Estimated by a model fitted to DFT

wurtzite GaN, complex of Ni substituting for Ga and W substituting for Ga by ML-predicted HSE06 → binding energy of the complex formed via Ni_Ga(-1) + W_Ga(+3) → Ni_Ga–W_Ga(+2) 1.32 eV